Estimated by a model fitted to DFT

formula	method	remark	result
Pt(110) (Fm-3m) on a Cs2S(001) (Pnma) substrate	estimated r²SCAN+rVV10	this method failed a lab check: work of separation	ideal work of separation (W_sep) 1.29 J/m²
Cu2ZnGeSe4(001) (I-42m) on a ZrO2(001) (P42/nmc) substrate	estimated r²SCAN+rVV10	-	ideal work of separation (W_sep) 0.44 J/m²
Pd(001) on ReB2(11−20) (rhenium diboride structure)	estimated r²SCAN+rVV10	this method has passed no lab check, and failed one on pairs that react	separation work 4.65 J/m²
SrPd5(0001) (P6/mmm) on a LiBr(110) (Fm-3m) substrate	estimated r²SCAN+rVV10	this method failed a lab check: work of separation	ideal work of separation (W_sep) 0.77 J/m²